Machine-learning estimates, not calculations

surrogate r²SCAN+rVV10 run on Pna21 BeSiN2(100) on C2/c SrGa4O7(100) finished: work of separation = 2.93 J/m²